Surrogate-model predictions

ML-predicted HSE06 predicts that the Br-on-O substitution with a vacancy left by a missing Al atom as its nearest neighbour in corundum (Al2O3) has a binding energy (positive if they attract) (between neutral defects) of 10.11 eV.

ML-HSE06 predicts that the Al_Hf-Te_O pair in monoclinic HfO2 has a binding energy of the pair in charge state +7 of 3.87 eV.

ML-r2SCAN predicts that vacancy-mediated calcium diffusion in SiC (P63mc) (4H, on C's site, paired with a vacancy of C, charge -4) has a hopping barrier for long-range diffusion of 4.29 eV.

ML-predicted HSE06 predicts that the Sn_Ga-Be_i complex in wurtzite GaN has a binding energy for all-neutral constituents of 0.06 eV.